# Approximate values from a learned model for real and hypothetical materials (not first-principles results)

Li$_{2}$TlAl (space group F$\bar{4}$3m); ML-DFT (r2SCAN); phonon-limited resistivity at 300 K: 26 μΩ cm
Pt$_{3}$CTe (space group P$\bar{3}$m1); ML-DFT (r2SCAN); phonon-limited resistivity at 300 K: 23 μΩ cm
Mg$_{15}$Fe$_{5}$Co$_{2}$Pt$_{2}$ (space group C2/m); ML-DFT (r2SCAN); phonon-limited resistivity at 300 K: 33 μΩ cm
MnCoAs$_{2}$ (space group P2$_{1}$/m); ML-DFT (PBEsol); phonon-limited resistivity at 300 K: 49 μΩ cm